Estimates for ideal, clean interfaces

Crystal & Method & Remark & Ideal work of separation (W_sep) [J/m^2] \\
\hline
Cmc21 Cs2Se3(110) on P4/nbm BaAl2Te4(100) & ML-predicted r2SCAN+rVV10 & - & 0.4 \\
Ti3O(0001)/PrN(100) junction & ML-predicted r2SCAN+rVV10 & this method failed a lab check: work of separation & 2.7 \\